Properties predicted by machine learning for known or invented materials (not first-principles results):

Calculations on fcc Pt(100) deposited on hexagonal InN(11-20), lattice match 2 with ML-r2SCAN+rVV10 (remark: this method failed a lab check) yield an ideal work of separation of 2.88 J/m2.
With ML-r²SCAN, we obtain for Hf$_3$Pd$_2$Si$_4$(010) (No. 12) a work function Φ of 4.36 eV.
Calculations on CaThNb$_2$O$_8$ (No. 152) with ML-r²SCAN yield a predicted band gap of 4.22 eV.
Calculations on AgCdAlSe$_3$(010) (No. 9) with ML-r²SCAN yield an IP of 5.92 eV.
With ML-r²SCAN, we obtain for LaHg$_8$(112) (No. 139) a surface energy σ of 0.41 J/m2.
With ML-r2SCAN+rVV10, we obtain for Si$_{38.1}$Ca$_{2.4}$O$_{21.4}$N$_{38.1}$ glass (remark: a learned potential made the glass) a density of 2.85 g/cm^3.
Calculations on Bi(0001) on rutile-structured SiO$_2$(100) with ML-r2SCAN+rVV10 with HSE06 band edges yield a barrier height Φ$_{Bn}$ of 2.01 eV.
Calculations on Al$_{33.3}$Hf$_{4.3}$La$_{1.6}$O$_{60.9}$ glass with ML-r2SCAN with HSE06's shift (remark: a learned potential made the glass; this method failed a lab check) yield a predicted Tauc gap of 6.12 eV.
Calculations on K2PtCl4F2 (No. 157) (temperature: 300) with ML-r²SCAN yield an isotopically pure average lattice thermal conductivity at 300 K (r2SCAN, BTE) of 0.63 W/(m K).
With ML-r²SCAN, we obtain for Ga6SeO12 (R-3) an isotopically pure average lattice thermal conductivity at 300 K (r2SCAN, BTE) of 6.6 W/(m K).
Calculations on the CoSi$_2$(110)–1L ZrSe$_3$ interface with ML-r2SCAN+rVV10 yield a W$_{ad}$ (unrelaxed) of 1.29 J/m2.
With ML-HSE, we obtain for Cs$_3$W$_2$Cl$_9$(20-21) (No. 194) (from the bulk band edges) an IP of 5.71 eV.
With ML-r²SCAN, we obtain for MnFe$_2$Te$_3$(100) (No. 11) a surface energy σ of 0.07 J/m2.
Calculations on Mn7H3SeNO4 (C2/c) with ML-HSE yield a predicted band gap of 2.27 eV.
With ML-r²SCAN, we obtain for the (110) surface of LiGa3P2Se2 (Fmm2) (from the bulk band edges) an IP of 5.59 eV.
With ML-r2SCAN with HSE06 band edges, we obtain for Nd on Ca's site in Ca3SiO (Pnma) (remark: further charges may be stable; 4f levels left out) a charge-state transition level (+1/0) referenced to the VBM of 0.62 eV.